A fitted model's guesses for known or invented materials

With ML-r²SCAN, we obtain for Ba2V4As3P [P-4m2] a R at λ = 550 nm of 36.2 %.
With ML-r²SCAN, we obtain for ThCHfN [P4/nmm] a R at λ = 550 nm of 27.3 %.
Calculations on Mg3Zn4Ga4 [Immm, #71] with ML-r²SCAN yield a R at λ = 550 nm of 73.2 %.
With ML-r²SCAN, we obtain for BaSe5Ir2 [Immm, #71] a R at λ = 550 nm of 37.2 %.
With ML-r²SCAN, we obtain for Sr2Pt4ZnIn3 [Cmmm] a R at λ = 550 nm of 60.3 %.
With ML-r2SCAN+rVV10, we obtain for La6Mg4Bi6B3Sb4 [P4/mmm] a R at λ = 550 nm of 43.9 %.
With ML-r²SCAN, we obtain for Pt2Ca3 [R-3c, #167] a R at λ = 550 nm of 43.7 %.
Calculations on ZrTaRe14 [Cmmm] with ML-r²SCAN yield a R at λ = 550 nm of 57.9 %.
With ML-r²SCAN, we obtain for SrScV4Sn2 [R-3m, #166] a R at λ = 550 nm of 47.9 %.
With ML-r²SCAN, we obtain for Mg2AuGa3 [P3m1, #156] a R at λ = 550 nm of 66.2 %.
Calculations on In2TcRu2Rh3 [I4/mmm, #139] with ML-r²SCAN yield a R at λ = 550 nm of 66.1 %.
Calculations on Hf3RhGa3Ge2 [P-62m, #189] with ML-r²SCAN yield a R at λ = 550 nm of 51.2 %.
Calculations on K4Pr2Sn6RuPt2 [P1, #1] with ML-r²SCAN yield a R at λ = 550 nm of 44.1 %.
With ML-r²SCAN, we obtain for AgAu5Sc6 [Cmmm, #65] a R at λ = 550 nm of 30.8 %.
Calculations on Ca4Sb2PdPtN2 [P4/mmm, #123] with ML-r²SCAN yield a R at λ = 550 nm of 37.0 %.
With ML-r²SCAN, we obtain for Li2BaGe [Pmmn, #59] a R at λ = 550 nm of 44.6 %.
With ML-r²SCAN, we obtain for ScMnV8Rh10 [P4/mmm, #123] a R at λ = 550 nm of 60.2 %.
With ML-r²SCAN, we obtain for Cu2Ni14Bi4PN3 [I4/mmm, #139] a R at λ = 550 nm of 53.3 %.
With ML-r²SCAN, we obtain for CaNdMg2In12 [P31m, #157] a R at λ = 550 nm of 80.2 %.
With ML-r²SCAN, we obtain for YTiHfSc2 [I-4m2, #119] a R at λ = 550 nm of 52.6 %.
With ML-r²SCAN, we obtain for LaIrTi2Bi4 [R-3m, #166] a R at λ = 550 nm of 50.3 %.
With ML-r²SCAN, we obtain for Sc2Cu3 [Fdd2, #43] a R at λ = 550 nm of 57.1 %.
With ML-r²SCAN, we obtain for Mo14Cd3C13 [P-6m2, #187] a R at λ = 550 nm of 50.3 %.
With ML-r²SCAN, we obtain for Ga3Rh2Mn3 [Pmmm, #47] a R at λ = 550 nm of 50.8 %.